* amorphous silicon zirconium aluminum oxide (Si0.41Zr0.33Al0.26O1.87): ML-r2SCAN+rVV10 (remark: a learned potential made the glass) mean cation coordination number 4.79
* Hg7Pu (space group I4/mmm): ML-r²SCAN imaginary dielectric function ε2 (interband only) at 1.25 eV 37.9